Estimates, from a fitted model

For each compound: ML-estimated band-gap energy [electronvolts]; ML-estimated bulk modulus B [gigapascals]; ML-estimated highest zone-centre phonon frequency [cm⁻¹]; ML-estimated linear expansion coefficient [10⁻⁶ K⁻¹]; ML-estimated shear modulus [GPa]
Ba2 Cu2 Te5 Zr1, 0.66 39.3 200 16.5 21.4
Li0.9InAg0.1Te2, 1.41 27.0 321 12.3 12.4
Cs1.4Na0.6SnGe3O9, 4.54 79 936 8.8 40.0
K₃DyAs₂S₇.₆Se₀.₄, 2.15 19.2 458 26.9 9.7
La2CuSbS5, 1.69 64 347 13.7 32.6
Co1 O4 V1, 1.60 85 919 9.1 58
In0.18Ga0.82N, 2.68 179 718 4.3 99
CsSn0.53Ge0.47Br3, 1.96 16.9 172 27.7 8.1